Estimates for ideal, clean interfaces

1. Pm-3m NbIr3(110) on Pmmn CrSBr(001): surrogate r²SCAN+rVV10 (remark: this method failed a lab check: work of separation) ideal work of separation (W_sep) 0.9 J/m^2
2. Al(111) covered by SrAg₅(112̄1): surrogate r²SCAN+rVV10 ideal work of separation (W_sep) 1.9 J/m^2
3. TaNi₃(001) covered by LaRh(010): surrogate r²SCAN+rVV10 ideal work of separation (W_sep) 3 J/m^2
4. Mo₃Al₂C(110) covered by SrHg(110): surrogate r²SCAN+rVV10 ideal work of separation (W_sep) 2.1 J/m^2
5. TaVO₅(100) covered by Ag(110): surrogate r²SCAN+rVV10 (remark: this method failed a lab check: work of separation) ideal work of separation (W_sep) 0.5 J/m^2
6. SrCO₃(001) covered by Ti₂AlN(0001): surrogate r²SCAN+rVV10 (remark: this method failed a lab check: work of separation) ideal work of separation (W_sep) 0.9 J/m^2
7. Pm-3m Cu3Au(100) on P63/mmc Ru(10-10): surrogate r²SCAN+rVV10 ideal work of separation (W_sep) 4.1 J/m^2
8. I4/m Ta4N5(001) on Fm-3m CdO(100): surrogate r²SCAN+rVV10 (remark: this method failed a lab check: work of separation) ideal work of separation (W_sep) 2.6 J/m^2
9. BaHBr(001) covered by cubic NbN(100): surrogate r²SCAN+rVV10 (remark: this method failed a lab check: work of separation) ideal work of separation (W_sep) 0.6 J/m^2
10. P63/mmc La(0001) on P21/c Pt5Se4(001): surrogate r²SCAN+rVV10 ideal work of separation (W_sep) 2.7 J/m^2
11. Pm-3n Nb3Au(110) on Fm-3m InTe(100): surrogate r²SCAN+rVV10 ideal work of separation (W_sep) 2.4 J/m^2
12. RbSmO₂(101̄4) covered by ZnGa₂S₄(100): surrogate r²SCAN+rVV10 ideal work of separation (W_sep) 0.6 J/m^2